Calculated results with some random noise added

approximate HSE06 run on 4H-SiC [P63mc], As on Si's site next to Mg on Si's site finished: (0/-) defect level above the top of the valence band = 0.51 eV
approximate HSE06 run on α-quartz SiO2, (C_O + C_O) complex (remark: the host may rearrange around C_O–C_O(+2)) finished: (2+/0) defect level above the top of the valence band = 1.78 eV
approximate HSE06 run on GaN, (B_Ga + N_i) complex finished: (2+/+) defect level above the top of the valence band = 0.95 eV
approximate HSE06 run on AlN, (Hf_Al + Zr_Al) complex finished: (0/-) defect level above the top of the valence band = 5.1 eV
approximate HSE06 run on monoclinic HfZrO4 [No. 7], (Ga_Hf + Mg_Hf) complex, ordered alloy phase (remark: the host may rearrange around Ga_Hf–Mg_Hf(-1)) finished: (-/3-) defect level above the top of the valence band = 1.46 eV
approximate HSE06 run on monoclinic ZrO2, (Nb_Zr + O_i) complex (remark: Nb_Zr–O_i(+1) is lower with its parts further apart) finished: (2+/+) defect level above the top of the valence band = 1.36 eV
approximate HSE06 run on GaAs, (Ga_As + N_As) complex (remark: at or just beyond a band edge in HSE06) finished: (2+/+) defect level above the top of the valence band = 0.15 eV
approximate HSE06 run on rutile TiO2, (F_O + V_Ti) complex (remark: sensitive to the host's soft mode; F_O–v_Ti(+2) can rearrange into a lower defect; the host may rearrange around F_O–v_Ti(+2); a lower state of F_O–v_Ti(+2) may be missing; the host may rearrange around F_O–v_Ti(+1); F_O–v_Ti can rearrange into a lower defect) finished: (2+/+) defect level above the top of the valence band = 0.44 eV
approximate HSE06 run on α-Al2O3 [R-3c], Ge on Al's site next to Hf on Al's site (remark: some electrons of Ge_Al–Hf_Al(-4) may be the host's own; Ge_Al–Hf_Al(-4) may not be converged; the host may rearrange around Ge_Al–Hf_Al(-4)) finished: (2-/4-) defect level above the top of the valence band = 7.47 eV
approximate HSE06 run on β-Ga2O3 [C2/m], N on O's site next to Zn on Ga's site (remark: N_O–Zn_Ga(+1) is lower with its parts further apart; N_O–Zn_Ga(+1) has rearranged away from the named sites; the host may rearrange around N_O–Zn_Ga(+1)) finished: (+/0) defect level above the top of the valence band = 1.98 eV
approximate HSE06 run on cubic Y2O3 [Ia-3], Al on Y's site next to Hf on Y's site finished: (2+/+) defect level above the top of the valence band = 0.78 eV
approximate HSE06 run on 2H-MoS2 [P63/mmc], Nb on Mo's site next to P on S's site finished: (0/-) defect level above the top of the valence band = 0.33 eV
approximate HSE06 run on zinc-blende SiGe [F-43m], P on Si's site next to Sb on Si's site, an ordered alloy (remark: at or just beyond a band edge in HSE06) finished: (+/0) defect level above the top of the valence band = 0.86 eV
approximate HSE06 run on monoclinic HfO2, (N_O + Sn_Hf) complex (remark: the host may rearrange around N_O–Sn_Hf(+5)) finished: (5+/4+) defect level above the top of the valence band = 0.28 eV
approximate HSE06 run on Si, (As_Si + Te_Si) complex finished: (2+/+) defect level above the top of the valence band = -0.11 eV
approximate HSE06 run on rutile SnO2 [P42/mnm], Al on Sn's site next to In on Sn's site finished: (0/-) defect level above the top of the valence band = 0.58 eV
approximate HSE06 run on rhombohedral perovskite LaAlO3, Sr_La center finished: (0/-) defect level above the top of the valence band = 0.04 eV